Crystal; Space group; System; Theory; Formation energy [eV]
Hf4Pd3Se; Im-3m; neutral missing Se atom (v_Se), selenium-rich environment; ML-DFT-r2SCAN; 2.82
Mg3TcN4; Cmmm; neutral missing N atom (v_N), nitrogen-rich environment; ML-DFT-r2SCAN; 0.86
ScNi3P2Pt; R3m; neutral missing P atom (v_P), phosphorus-rich environment; ML-DFT-r2SCAN; 2.54
Bi12GaO20; I23; neutral missing O atom (v_O), oxygen-rich environment; ML-DFT-r2SCAN; -0.34
Cs3AsTe3; C2/c; neutral missing Te atom (v_Te), tellurium-rich environment; ML-r2SCAN+rVV10; 1.13
Y2O3 (yttrium oxide); Ia-3; neutral missing Y atom (v_Y), yttrium-rich environment; ML-DFT-r2SCAN; 14.13
Fe13Si3; Pm-3m; neutral missing Fe atom (v_Fe), iron-rich environment; ML-DFT-r2SCAN; 0.92
ordered GeTe0.25S0.75; P-1; neutral missing S atom (v_S), sulfur-rich environment; ML-DFT-r2SCAN; 2.17